ML-r²SCAN+rVV10 with HSE06 band edges predicts that a film of Fe4N(100) on ZnGeP2(110) (remark: this method failed a lab check) has an electron injection barrier of 1.16 eV.
ML-r²SCAN+rVV10 with HSE06 band edges gives I4/mmm WSi2(110) on 4H SiC(10-10) (remark: this method failed a lab check) an electron injection barrier of 1.71 eV.
ML-r²SCAN+rVV10 with HSE06 band edges gives a film of Hf2Si(211) on cubic C(111) (remark: this method failed a lab check) an electron injection barrier of 4.18 eV.
ML-r²SCAN+rVV10 with HSE06 band edges predicts that Pm-3m TiTc(110) on R-3m YOF(0001) (remark: this method failed a lab check) has an electron injection barrier of 2.40 eV.
ML-r²SCAN+rVV10 with HSE06 band edges predicts that a film of 1T'-MoTe2(001) on CaAgP(10-10) (remark: this method failed a lab check) has an electron injection barrier of 0.30 eV.
ML-r²SCAN+rVV10 with HSE06 band edges predicts that P4/mmm CoPt(101) on Pnma NdRhO3(100) (remark: this method failed a lab check; 4f levels left out) has an electron injection barrier of 0.97 eV.
ML-r²SCAN+rVV10 with HSE06 band edges gives a film of MnPt(001) on Y2O3(110) (remark: this method failed a lab check) an electron injection barrier of 1.64 eV.
ML-r²SCAN+rVV10 with HSE06 band edges predicts that a film of Ta3B2(100) on PrN(100) (remark: this method failed a lab check; 4f levels left out) has an electron injection barrier of -0.47 eV.
ML-r²SCAN+rVV10 with HSE06 band edges gives a film of V(100) on TeO2(100) (remark: this method failed a lab check) an electron injection barrier of 1.58 eV.
ML-r²SCAN+rVV10 with HSE06 band edges gives a film of ScAl3(110) on InN(0001)B, lattice match 2 (remark: this method failed a lab check) an electron injection barrier of -0.91 eV.
ML-r²SCAN+rVV10 with HSE06 band edges predicts that a film of Co2AlSi2(11-20) on Sb2S3(100) (remark: this method failed a lab check) has an electron injection barrier of 0.71 eV.
ML-r²SCAN+rVV10 with HSE06 band edges gives a film of SrTl(111) on SrO(100) (remark: this method failed a lab check) an electron injection barrier of 1.55 eV.
ML-r²SCAN+rVV10 with HSE06 band edges predicts that a film of PdTe(10-10) on SiGe(110) (remark: this method failed a lab check) has an electron injection barrier of 0.83 eV.
ML-r²SCAN+rVV10 with HSE06 band edges gives a film of CuAl(10-1) on SrBi2Ta2O9(110) (remark: this method failed a lab check) an electron injection barrier of 0.11 eV.
ML-r²SCAN+rVV10 with HSE06 band edges gives a film of TiTc(100) on InF3(01-12), lattice match 2 (remark: this method failed a lab check) an electron injection barrier of 0.23 eV.
ML-r²SCAN+rVV10 with HSE06 band edges gives I4/mcm Ta2Ni(211) on P-3m1 HfS2(0001) (remark: this method failed a lab check) an electron injection barrier of 0.26 eV.
ML-r²SCAN+rVV10 with HSE06 band edges predicts that a film of LaZn5(0001) on BaMg2As2(0001) (remark: this method failed a lab check) has an electron injection barrier of 0.48 eV.
ML-r²SCAN+rVV10 with HSE06 band edges gives Fm-3m Fe3Al(110) on Ia-3 La2O3(110) (remark: this method failed a lab check) an electron injection barrier of 1.46 eV.
ML-r²SCAN+rVV10 with HSE06 band edges gives a film of MoGe2(001) on hexagonal GaN(10-10) (remark: this method failed a lab check) an electron injection barrier of 1.04 eV.
ML-r²SCAN+rVV10 with HSE06 band edges gives a film of Mo(110) on NdAlO3(10-14) (remark: this method failed a lab check; 4f levels left out) an electron injection barrier of 1.50 eV.
ML-r²SCAN+rVV10 with HSE06 band edges gives C2/m NbTe2(20-1) on P63/mmc MoS2(0001) (remark: this method failed a lab check) an electron injection barrier of 0.77 eV.
ML-r²SCAN+rVV10 with HSE06 band edges predicts that a film of Cr2AlC(0001) on Ge(111) (remark: this method failed a lab check) has an electron injection barrier of 0.58 eV.
ML-r²SCAN+rVV10 with HSE06 band edges gives a film of Ti2C(100) on Cu2SiS3(010) (remark: this method failed a lab check) an electron injection barrier of 1.24 eV.
ML-r²SCAN+rVV10 with HSE06 band edges gives P-62m TaN(10-10) on P21/c Ag2SiS3(001) (remark: this method failed a lab check) an electron injection barrier of 0.75 eV.